A fitted model's guesses for possibly hypothetical materials (not first-principles results).

According to ML-r2SCAN, tetragonal RbFeTe2 [No. 119] (at 300 kelvin) has an isotopically pure lattice thermal conductivity of 1.2 W/(m K). At the ML-r2SCAN level, monoclinic ordered CsGa0.5Al0.5Se1.5S0.5 [No. 15] (temperature: 300) shows a mean lattice thermal conductivity with one isotope of each element at 300 K by the Boltzmann equation in r2SCAN of 0.6 W/(m K). At the ML-r2SCAN level, trigonal strontium pyroantimonate (Sr2Sb2O7) [No. 147] (at 300 kelvin) shows an isotopically pure lattice thermal conductivity of 4 W/(m K). According to ML-r2SCAN, RaReH9 [P63/mmc] (at 300 K) has an isotopically pure lattice thermal conductivity of 2.5 W/(m K). At the ML-r2SCAN level, rhombohedral Pt16Si16S15 [No. 146] (temperature: 300) shows a mean lattice thermal conductivity with one isotope of each element at 300 K by the Boltzmann equation in r2SCAN of 16 W/(m K). At the ML-r2SCAN level, La2Si2BiO9 [Pmc21] (at 300 K) shows an isotopically pure lattice thermal conductivity of 1.5 W/(m K). According to ML-r2SCAN, tetragonal MgB50C2 [No. 81] (at 300 kelvin) has an isotopically pure lattice thermal conductivity of 22 W/(m K). According to ML-r2SCAN+rVV10, monoclinic Ag2Al2Te3O [No. 5] (at 300 kelvin) has an isotopically pure lattice thermal conductivity of 0.8 W/(m K). According to ML-r2SCAN, tetragonal tribarium diarsenide (Ba3As2) [No. 87] (at 300 kelvin) has an isotopically pure lattice thermal conductivity of 0.8 W/(m K). At the ML-r2SCAN+rVV10 level, rhombohedral NaAcSe2 [No. 166] (at 300 kelvin) shows an isotopically pure lattice thermal conductivity of 2.2 W/(m K). At the ML-r2SCAN+rVV10 level, orthorhombic Ba3GaTe4Cl [No. 62] (at 300 kelvin) shows an isotopically pure lattice thermal conductivity of 0.6 W/(m K). According to ML-r2SCAN, cubic IrSbS [No. 198] (at 300 kelvin) has an isotopically pure lattice thermal conductivity of 24 W/(m K). At the ML-r2SCAN level, tetragonal monocalcium silicate (CaSiO3) [No. 88] (at 300 kelvin) shows an isotopically pure lattice thermal conductivity of 3.1 W/(m K). According to ML-r2SCAN, monoclinic vanadyl arsenate (VO(AsO4)) [No. 9] (at 300 kelvin) has an isotopically pure lattice thermal conductivity of 5 W/(m K). According to ML-r2SCAN+rVV10, monoclinic YInOS2 [No. 11] (at 300 kelvin) has an isotopically pure lattice thermal conductivity of 3 W/(m K). According to ML-r2SCAN, rhombohedral Zn3ScBiO6 [No. 160] (at 300 kelvin) has an isotopically pure lattice thermal conductivity of 8 W/(m K).